ML estimates for possibly hypothetical materials (not first-principles results).

formula & space group & system & theory & remark & result \\
\hline
LiAlGe₂Te₆ & Cc, #9 & (110) surface plane & ML-DFT (r2SCAN) & - & surface formation energy 0.22 J m-2 \\
InAlP₂(001)/HfMo₂ interface & - & - & ML-DFT (r2SCAN) & - & specific interfacial energy 0.01 J m-2 \\
melt-quenched amorphous Te₀.₅₈Ti₀.₄₂O₂ & - & - & ML-r2SCAN+rVV10 & a learned potential made the glass & elastic modulus (E) 61 GPa \\
melt-quenched amorphous Ge₀.₁₃Si₀.₀₄Sb₀.₂Te₀.₆₃ & - & - & ML-r2SCAN+D3 & a learned potential made the glass & formation energy 0.03 eV atom⁻¹ \\
Tl₂Hg₃Se₄ & C2/c, #15 & - & ML-r2SCAN+rVV10 & - & me* 0.34 m_0 \\
AuCl & I4₁/amd, #141 & S dopant on a Cl site (S(Cl)) & ML-DD-RSH-CAM & further charges may be stable & (0/-) acceptor level above the valence band 1.66 eV \\
CdSe/Cd₀.₈₇₅Hg₀.₁₂₅Se, pseudomorphic on Zn₀.₁₂₅Cd₀.₈₇₅Se(001) & - & - & ML-HSE06 with spin–orbit coupling & this method failed a lab check & valence band discontinuity ΔEv (positive if higher in CdSe) -0.08 eV \\
Ni₉Rh₂Zn & P2₁/c, #14 & (111) surface plane & ML-DFT (r2SCAN) & - & vacuum work function 4.82 eV \\
β-Ga₂O₃(2̄01)/RhPb₂ interface & - & - & ML-r2SCAN with HSE06 band edges & this method failed a lab check & n-type Schottky barrier 0.62 eV \\
a-Al₀.₅₄Hf₀.₄₆ & - & - & ML-DFT (r2SCAN) & a learned potential made the glass; the modulus is about 15% above a fully relaxed glass's & elastic modulus (E) 128 GPa \\
FeCo2Pd3 & P4/mmm & - & ML-DFT (r2SCAN) & - & modulus of elasticity in shear 74 GPa \\
MgPd₈In₂ & C2/m, #12 & - & ML-DFT (r2SCAN) & - & plasma energy 4.82 eV \\
Li₂Y₃Al₃Se₆Cl₈ & P2/c, #13 & - & ML-DFT (r2SCAN) & - & bulk elastic modulus 16.2 GPa \\
amorphous In11Se57Te32 & - & - & ML-r2SCAN+rVV10 & a learned potential made the glass & formation energy -0.07 eV atom⁻¹ \\
AgMnPO4 & P-1 & (1-10) surface & ML-DFT (r2SCAN) & - & surface formation energy 0.56 J m-2 \\
amorphous SiO2/HfO2 with an oxide layer of 75% Yb and 25% Mg & - & - & ML-DFT (r2SCAN) & a learned potential made the glass; this method failed a lab check; the HfO2 is largely crystalline & Vt shift -0.289 V \\
Zn₂H₃₂C₁₉O₁₃ & Pnna, #52 & - & ML-r2SCAN+rVV10 & - & r2SCAN-BTE orientationally averaged lattice thermal conductivity at 300 K in the isotopically pure limit 1.24 W m-1 K-1 \\
VN(100) deposited on SrBi₂Ta₂O₉(100) & - & - & ML-r2SCAN+rVV10 & this method failed a lab check & W_sep 1.53 J m-2 \\
BaMgEuSb2 & Cmc21 & - & ML-r2SCAN+rVV10 & - & enthalpy of formation -1.17 eV atom⁻¹ \\
Ag₂HgSiSe₄ & Pmn2₁, #31 & Hg on the Ag site (Hg(Ag)), in the growth environment that most promotes this defect & ML-r2SCAN+rVV10 with HSE06 band edges & further charges may be stable & formation energy with the Fermi level at midgap 0.13 eV \\
CdZnTe₂(001)/ScAl₃ interface & - & - & ML-r2SCAN with HSE06 band edges & this method failed a lab check & n-type Schottky barrier 0.52 eV \\
amorphous Ti₀.₈Al₀.₂O₁.₉/4H-SiC heterojunction & - & - & ML-r2SCAN with hybrid band edges & a learned potential made the glass; this method failed a lab check & electron barrier height -0.31 eV \\
Lu₂Ag₂Bi₃ & Pbcn, #60 & - & ML-DFT (r2SCAN) & - & enthalpy of formation -0.42 eV atom⁻¹ \\
Ba₃Mg₃Ga₂N₆ & Cmcm, #63 & - & ML-DFT (r2SCAN) & - & r2SCAN-BTE orientationally averaged lattice thermal conductivity at 300 K in the isotopically pure limit 3.7 W m-1 K-1 \\